Estimates, from a fitted model

Columns: ML-estimated lattice constant c [nm]; ML-estimated average volume per atom [Å^3]
intermetallic LuCo₃Zn₂ (space group P6/mmm) is 0.3869 14.58
CaMnSF (space group P4/nmm) is 0.946 16.79
KSi18Al14O40 (space group P-6m2) is 1.002 13.11
sodium terbium selenide NaTbSe₂ (space group R3̄m) is 2.125 25.8
Ir0.84Co0.16O2 (space group P42/mnm) is 0.4739 10.56
La0.44Y0.56Cu2 (space group P6/mmm) is 0.511 19.12
Ba(MgN)₂ (space group I4/mcm) is 0.845 16.14
terbium palladium phosphide TbPdP (space group P6₃/mmc) is 0.735 18.45